# Surrogate-model predictions for known or invented materials (not first-principles results)

We ran ML-HSE06 hybrid DFT on amorphous 24.1Y₂O₃-43.8SiO₂-21.9La₂O₃-10.2TiO₂ (mol%) (remark: a learned potential made the glass) and found that its estimated bandgap energy with band tails included is 5.04 eV.

When a-Si₀.₅La₀.₃₇Ta₀.₁₃O₁.₄₃₈N₀.₂₉₅ is calculated with ML-r2SCAN meta-GGA (remark: a learned potential made the glass), the estimated bandgap energy with band tails included is 3.38 eV.

When a-Al₁₆Ge₁₅As₃Te₆₆ is calculated with ML-HSE06 hybrid DFT (remark: a learned potential made the glass), the estimated energy gap excluding band tails is 1.41 eV.

We ran ML-r2SCAN+D3 on a-Si₂₃As₁₃Ge₁₁Se₅₃ (remark: a learned potential made the glass) and found that its estimated energy gap excluding band tails is 1.88 eV.

We ran ML-r2SCAN+D3 on amorphous Sb18Si4Te78 (remark: a learned potential made the glass) and found that its estimated energy gap excluding band tails is 0.88 eV.

When amorphous La56Si34Y10 oxynitride with 20% N is calculated with ML-HSE06 hybrid DFT (remark: a learned potential made the glass), the estimated bandgap energy with band tails included is 4.19 eV.

We ran ML-r2SCAN meta-GGA on a-Si₀.₇Al₀.₂₅Ti₀.₀₅O₁.₆₃₃N₀.₁₆₁ (remark: a learned potential made the glass) and found that its estimated bandgap energy with band tails included is 2.80 eV.

We ran ML-HSE06 hybrid DFT on a-Sb₈Se₉₂ (remark: a learned potential made the glass) and found that its estimated energy gap excluding band tails is 1.93 eV.

We ran ML-r2SCAN+D3 on a-Si₅₇S₄₃ (remark: a learned potential made the glass) and found that its estimated energy gap excluding band tails is 1.97 eV.

When a-Si₀.₆₉Ti₀.₃₁O₁.₆₈₇N₀.₂₀₉ is calculated with ML-r2SCAN meta-GGA (remark: a learned potential made the glass), the estimated bandgap energy with band tails included is 2.47 eV.

When a-Si₀.₆₉Sc₀.₂Ta₀.₁₁O₁.₃₉₈N₀.₃₇₂ is calculated with ML-r2SCAN meta-GGA (remark: a learned potential made the glass), the estimated bandgap energy with band tails included is 3.13 eV.

When amorphous 66.7SiO₂-24Y₂O₃-9.3Al₂O₃ (mol%) is calculated with ML-r2SCAN meta-GGA (remark: a learned potential made the glass), the estimated bandgap energy with band tails included is 4.66 eV.

We ran ML-r2SCAN meta-GGA on amorphous Si54Al39La7 oxide (remark: a learned potential made the glass) and found that its estimated bandgap energy with band tails included is 4.32 eV.

When a-Si₀.₆₄La₀.₃₆O₁.₂₇₉N₀.₃₆₁ is calculated with ML-HSE06 hybrid DFT (remark: a learned potential made the glass), the estimated bandgap energy with band tails included is 4.56 eV.

When amorphous Al40Si35Mg25 oxide is calculated with ML-r2SCAN meta-GGA (remark: a learned potential made the glass), the estimated bandgap energy with band tails included is 4.22 eV.

We ran ML-HSE06 hybrid DFT on a-Ti₀.₄₈Si₀.₂₈Y₀.₂₄O₀.₉₄N₀.₆₂₇ (remark: a learned potential made the glass) and found that its estimated bandgap energy with band tails included is 3.13 eV.

We ran ML-HSE06 hybrid DFT on amorphous Al58Si31Sc6Ti5 oxynitride with 30% N (remark: a learned potential made the glass) and found that its estimated bandgap energy with band tails included is 3.66 eV.

When a-Ge₃₂Si₁₄As₁₀Te₃₅Se₉ is calculated with ML-HSE06 hybrid DFT (remark: a learned potential made the glass), the estimated energy gap excluding band tails is 1.47 eV.

When a-As₄₁Se₅₉ is calculated with ML-HSE06 hybrid DFT (remark: a learned potential made the glass), the estimated energy gap excluding band tails is 2.18 eV.

When amorphous Si81Ta19 oxynitride with 17% N is calculated with ML-r2SCAN meta-GGA (remark: a learned potential made the glass), the estimated bandgap energy with band tails included is 2.70 eV.

We ran ML-HSE06 hybrid DFT on amorphous 37.8Al₂O₃-40GeO₂-10.4Ta₂O₅-11.9MgO (mol%) (remark: a learned potential made the glass) and found that its estimated bandgap energy with band tails included is 4.99 eV.

We ran ML-r2SCAN+D3 on a-Si₂₅As₆Te₆₉ (remark: a learned potential made the glass) and found that its estimated energy gap excluding band tails is 1.25 eV.

We ran ML-r2SCAN+D3 on a-Ge₂₉Si₁₁S₄₀Se₂₀ (remark: a learned potential made the glass) and found that its estimated energy gap excluding band tails is 2.08 eV.

When amorphous As91Al9 oxide is calculated with ML-r2SCAN meta-GGA (remark: a learned potential made the glass), the estimated bandgap energy with band tails included is 3.29 eV.

When amorphous Si70La30 oxynitride with 16% N is calculated with ML-HSE06 hybrid DFT (remark: a learned potential made the glass), the estimated bandgap energy with band tails included is 4.76 eV.

We ran ML-r2SCAN meta-GGA on amorphous 58.1SiO₂-16.3Ta₂O₅-25.6SrO (mol%) (remark: a learned potential made the glass) and found that its estimated bandgap energy with band tails included is 4.01 eV.

We ran ML-HSE06 hybrid DFT on amorphous 54.1MgO-25.9SiO₂-8.1Al₂O₃-11.9TiO₂ (mol%) (remark: a learned potential made the glass) and found that its estimated bandgap energy with band tails included is 4.73 eV.

We ran ML-HSE06 hybrid DFT on amorphous Si74Sr19Ta7 oxide (remark: a learned potential made the glass) and found that its estimated bandgap energy with band tails included is 5.31 eV.

We ran ML-r2SCAN meta-GGA on amorphous 87GeO₂-10MgO-3TiO₂ (mol%) (remark: a learned potential made the glass) and found that its estimated bandgap energy with band tails included is 3.49 eV.

We ran ML-r2SCAN meta-GGA on amorphous Si86Sc8Al6 oxynitride with 33% N (remark: a learned potential made the glass) and found that its estimated bandgap energy with band tails included is 3.23 eV.

We ran ML-r2SCAN meta-GGA on a-Y₀.₇₅Si₀.₂₅O₀.₈₆₄N₀.₅₀₇ (remark: a learned potential made the glass) and found that its estimated bandgap energy with band tails included is 2.97 eV.

We ran ML-r2SCAN meta-GGA on amorphous Al39Mg30Ta20S11 oxide (remark: a learned potential made the glass) and found that its estimated bandgap energy with band tails included is 4.00 eV.